Cs2SnTe2Se (space group No. 12), Te-on-Cs antisite defect, at the allowed chemical potentials that minimize its formation energy / ML-r2SCAN with HSE06 band edges (remark: further charges may be stable) / defect formation energy with E_F halfway between the VBM and CBM: 1.14 eV